Values estimated by a neural network for known or invented materials.

formula & symmetry & system & theory & remark & result \\
\hline
ordered Mg$_{0.125}$Zn$_{0.875}$O & #156 & $\mathrm{Lu_{Mg}}$ center & an ML model of the study of a defect (r2SCAN, against HSE06's band edges, with one trapped carrier's self-interaction removed) & further charges may be stable & defect's formation energy in mid-gap, under the growth that favours it -0.32 eV \\
Ag7 Au40 Mg1 Zn16 & #55 & - & ML-DFT-r2SCAN & - & bulk modulus 132 GPa \\
Br7 C32 Sr6 & #146 & - & ML-DFT-r2SCAN & - & predicted band gap 0.00 eV \\
Hf1 K2 Mg1 O4 & #10 & - & ML-DFT-HSE06 & - & electronic permittivity 3.22 \\